Estimates, from a fitted model

# ML-estimated elastic modulus [GPa]
Ce0.9Yb0.1, 32.5
Hf0.63Nb0.37B2, 554
La1.98Ce0.02C2.946, 112
Co2Ge4Mo, 212
Ag2Se0.06S0.94, 27.4
Al0.92Mn0.08, 135
Ho2Te3, 61
Ti0.108Nb0.432Ta0.38Cr0.08C, 485
Ti0.73W0.27C, 512
MoC, 546
RuRhFe, 250
Nb0.2Ta0.8C0.94 (Fm-3m), 501
N2(CrSi)3 (P-1), 318
SmCl3O12, 37.2
Tc2Te7 (Pbca), 47.0
Mg0.18Fe0.82O, 159